Predictions of a model fitted to DFT for materials that may not exist (not first-principles results):

[ML-r²SCAN] Fe3VMo3Ru(011) slab in Pmmm, orthorhombic: γ_surf = 2.84 J/m^2
[an ML model of a learned potential] amorphous Ge44Si16Ga40: ρ_mass = 4.67 g/cm^3
[ML-r²SCAN] Pd in Fm-3m, dilute Mn solute: solution energy referenced to the solute's elemental chemical potential = -1.64 eV
[ML-HSE06+SOC] interface of SiGe (Ge content 28.125%) with SiGe (Ge content 6.25%), strained to Si0.5Ge0.5 (001) (remark: this method failed a lab check): ΔE_v (Si0.71875Ge0.28125 relative to Si0.9375Ge0.0625) = 0.10 eV
[ML-r2SCAN+rVV10] TaPtGa in F-43m, cubic: shear elastic modulus = 83 GPa
[ML-r²SCAN] film of crystalline Zr3WC4 on a-ZrO2 (remark: a learned potential made the glass): unrelaxed work of separation = 2.01 J/m^2
[ML-r2SCAN with HSE06 band edges] ZnGeAs2 in I-42d, tetragonal, N_As defect, growth conditions most conducive to defect formation (remark: further charges may be stable): E_form (E_F at midgap) = 1.86 eV
[ML-r²SCAN] Y2Pd4Ge3Sb in P-4m2, tetragonal: unscreened plasma frequency = 4.70 eV
[ML-HSE06 with spin-orbit coupling where it matters, averaged at 300 K, over all directions] CsKSiTe2S in Cm, monoclinic, carriers: holes: avg. m_h* at the HSE06 level = 1.27 m_0
[ML-HSE] Nd3Gd3GaFeCo2S14 in P-1, triclinic (remark: 4f levels left out): predicted bandgap = 1.77 eV
[ML-r²SCAN] GeCo2Pd in P4/mmm: unscreened plasma frequency = 4.10 eV
[ML-HSE] NaBiGeS3 in P2_1/m, monoclinic: optical dielectric constant = 7.81
[ML-r²SCAN] film of Re3Cd on a-ZrO2 (remark: a learned potential made the glass): unrelaxed work of separation = 0.97 J/m^2
[ML-r²SCAN] Nb2As in Pnma, orthorhombic, V_As^0 defect, arsenic-rich environment: defect formation energy = 3.46 eV
[ML-HSE] Sb2SeS2 in R-3m, rhombohedral: predicted bandgap = 0.87 eV
[ML-r²SCAN] ScRhO3(130) slab in Cmcm, orthorhombic: VBM depth below vacuum = 4.07 eV
[ML-r²SCAN] stack with a mixed oxide of zirconium (75%) and tellurium (25%) between amorphous SiO2 and amorphous HfO2 (remark: a learned potential made the glass; this method failed a lab check; the HfO2 is largely crystalline): threshold voltage shift = -0.308 V
[ML-r²SCAN] stack with a mixed oxide of samarium (75%) and titanium (25%) between amorphous SiO2 and amorphous HfO2 (remark: a learned potential made the glass; this method failed a lab check; the HfO2 is largely crystalline): threshold voltage shift = -0.363 V
[ML-r²SCAN] non-crystalline Ti87W13 (at.%) (remark: a learned potential made the glass; the modulus is about 15% above a fully relaxed glass's): Young modulus = 93 GPa
[ML-r²SCAN] magnesium in tantalum at 900 K: grain-boundary segregation free energy ΔG_seg = -0.62 eV
[ML-r²SCAN] Sr2HfTcO6 in Cc, monoclinic: hole eff. mass = 3.3 m_0
[ML-r²SCAN] Cs3RbTlAl3S8 in P-1: optical dielectric constant calculated with r2SCAN = 3.74
[ML-r2SCAN+rVV10] (WO3)0.49(TiO2)0.34(CaO)0.17 glass (remark: a learned potential made the glass): Young modulus = 54 GPa
[ML-r2SCAN+U] CuMn2GaO6 in C2/m, monoclinic: shear elastic modulus = 36.2 GPa